Properties predicted by machine learning for materials that may not exist

scandium tantalum oxide glass (Ta/(Sc+Ta) = 0.44) by ML-r²SCAN+rVV10 (remark: a learned potential made the glass) => elastic modulus 119 GPa
YHf2Zr4Ni2Ru9 in P63mc by ML-DFT-r2SCAN => shear modulus G 75 GPa
Pt3Se2 in R32 by ML-DFT-HSE06 => estimated band-gap energy 0.0 eV
Zr3VC3 in Cmcm, (1 1 0) surface plane by ML-DFT-r2SCAN => work function 3.3 eV
amorphous Ga30Ge18Te52 by ML-DFT-r2SCAN (remark: a learned potential made the glass) => static relative permittivity 18
Pt4Ge in I4/mmm, neutral Pt vacancy, Pt-rich by ML-DFT-r2SCAN => defect formation energy 0.4 eV
silicon zinc oxide glass (Zn/(Si+Zn) = 0.44) by ML-r²SCAN with HSE06's shift (remark: a learned potential made the glass; this method failed a lab check) => estimated Tauc band gap 4.3 eV
BaCaHgSn in P4/nmm by ML-DFT-r2SCAN => bulk modulus 32 GPa
K3AtBr2 in Cm by ML-r²SCAN+rVV10 (remark: without LO-TO splitting) => maximum zone-center phonon frequency (no LO-TO splitting) 141 cm-1
Te-B-Se glass (28 at.% B and 26 at.% Se, balance Te) by ML-r²SCAN+rVV10 (remark: a learned potential made the glass) => material density 4.6 g/cc
ML WS2 supported on PtTe2 by ML-r²SCAN+rVV10 with HSE06 band edges (remark: this method failed a lab check) => Schottky barrier height for electrons 0.6 eV
Li6MgCa3Sb2O12 in P2 by ML-DFT-r2SCAN => shear modulus G 64 GPa
ZnxCd1−xTe (x = 0.625)/CdS heterojunction on Zn0.75Cd0.25Te(001) by ML-HSE06+SOC (remark: this method failed a lab check) => CBM of CdS relative to Zn0.625Cd0.375Te -0.9 eV
BaSO4 in Cmcm, (0 0 1) surface plane by ML-DFT-r2SCAN => surface formation energy 0.3 J/m²
La2PdSiO6 in C2/m, (0 0 1) surface plane by ML-DFT-r2SCAN => surface formation energy 1.0 J/m²
non-crystalline Fe-B-Si-P (6 at.% B, 2 at.% Si and 2 at.% P, balance Fe) by ML-DFT-r2SCAN (remark: a learned potential made the glass) => E_form 0.1 eV atom⁻¹
bcc Co, isolated In solute atom by ML-DFT-r2SCAN => heat of solution with respect to the pure elemental solute 1.0 eV
KMgF3(100)/GaAs(110) heterojunction by ML-r²SCAN+rVV10 with HSE06 band edges => VBM of KMgF3 relative to GaAs -4.4 eV
Nb3Zn in P42/n, (110) surface by an ML model of the study of adsorption in HSE06+D4 (starting from r²SCAN's structures) => adsorption energy ΔE_H calculated with HSE06+D4 -1.1 eV
ML GaSe supported on Ti3C2Cl2 by ML-r²SCAN+rVV10 with HSE06 band edges (remark: this method failed a lab check) => Schottky barrier height for electrons 1.2 eV
Bi3OTe3 in P6_3/m by ML-r²SCAN+rVV10 => estimated band-gap energy 0.0 eV
Ge(SeO3)2 in P2_1/c, Br-for-O substitution by ML-DD-RSH-CAM (remark: further charges may be stable) => (+/0) charge transition level above the VBM 4.0 eV
Si/Si1−xGex (x = 0.59375) heterojunction on GaAs(001) by ML-HSE06+SOC (remark: this method failed a lab check) => CBM of Si0.40625Ge0.59375 relative to Si 0.5 eV
ML PtS2 supported on As(01-12) by ML-r²SCAN+rVV10 with HSE06 band edges (remark: this method failed a lab check) => Schottky barrier height for electrons 0.6 eV
Ir2Al5 in C2/c by ML-DFT-r2SCAN => enthalpy of formation -0.8 eV atom⁻¹
GaS(0001)/Pb2ZrTiO6(110) [perovskite (100)] heterojunction by ML-r²SCAN+rVV10 with HSE06 band edges => VBM of GaS relative to Pb2ZrTiO6 -0.5 eV
Y3Sc9Bi4Se24 in P21/m by ML-DFT-r2SCAN => shear modulus G 26 GPa
boron silicon oxide glass (Si/(B+Si) = 0.37) by ML-r²SCAN+rVV10 (remark: a learned potential made the glass) => E_form -2.7 eV atom⁻¹
Mg24Zn7GeO32 in Pm-3m, (2 2 1) surface plane by ML-r²SCAN+U => ionisation energy 4.1 eV
SiC0.19 glass (mass density 2.327 g cm⁻³) by ML-r²SCAN+rVV10 (remark: a learned potential made the glass) => E_form 0.3 eV atom⁻¹
NaLi2Al3Mo8Pt2 in F-43m by ML-DFT-r2SCAN => shear modulus G 91 GPa
Ba2La3Cr3Ti2O15 in Cmmm by ML-r²SCAN+U => enthalpy of formation -3.3 eV atom⁻¹